Surrogate-model predictions for materials that may not exist:

[ML-HSE06 with spin–orbit coupling] junction between AlAs1−xPx (x = 0.4375) and Si1−xGex (x = 0.96875), (001) orientation, at the in-plane lattice constant of GaAs (remark: this method failed a lab check): hole barrier from the first layer into the second = -1.37 eV
[ML-HSE06 with spin–orbit coupling] junction between Si1−xGex (x = 0.875) and In0.125Al0.875As0.75P0.25, (110) orientation, at the in-plane lattice constant of GaAs (remark: this method failed a lab check): hole barrier from the first layer into the second = 1.14 eV
[ML-HSE06 with spin–orbit coupling] Al0.75Ga0.25As/In0.125Al0.75Ga0.125As on Si0.90625Ge0.09375(001) (remark: this method failed a lab check): hole barrier from the first layer into the second = -0.05 eV
[ML-HSE06 with spin–orbit coupling] junction between ZnO and Mg0.25Cd0.125Zn0.625O, (0001) orientation, at the in-plane lattice constant of GaN (remark: this method failed a lab check): hole barrier from the first layer into the second = 0.19 eV
[ML-HSE06 with spin–orbit coupling] junction between In0.8125Ga0.1875As0.5625P0.4375 and InAs1−xPx (x = 0.5625), (001) orientation, at the in-plane lattice constant of GaAs (remark: this method failed a lab check): hole barrier from the first layer into the second = 0.02 eV
[ML-HSE06 with spin–orbit coupling] junction between In0.25Al0.125Ga0.625N and AlxGa1−xN (x = 0.8125), (0001) orientation, at the in-plane lattice constant of GaN (remark: this method failed a lab check): hole barrier from the first layer into the second = 0.64 eV
[ML-HSE06 with spin–orbit coupling] junction between AlxGa1−xP (x = 0.9375) and Si1−xGex (x = 0.90625), (001) orientation, at the in-plane lattice constant of GaAs (remark: this method failed a lab check): hole barrier from the first layer into the second = -1.42 eV
[ML-HSE06 with spin–orbit coupling] In0.625Ga0.375As0.8125P0.1875/Al0.5Ga0.5Sb on InP(001) (remark: this method failed a lab check): hole barrier from the first layer into the second = -0.70 eV